Values estimated by a neural network for known or invented materials:

At the ML-RPBE level, the (0001) surface of Pd9Ag6CrS8 (space group #166) shows an adsorption energy of O by RPBE of 1.73 eV.